# A fitted model's guesses for possibly hypothetical materials (not calculations)

fcc Rh(111) on top of rhombohedral LaAlO₃(112̄0) by ML-r²SCAN+rVV10 with HSE06 band edges (remark: this method failed a lab check) -> Schottky barrier height for electrons 1.98 eV
Cu₂NiIn [Pmmm] by ML-DFT-r2SCAN (remark: without LO-TO splitting) -> highest Γ-point phonon frequency 232 cm-1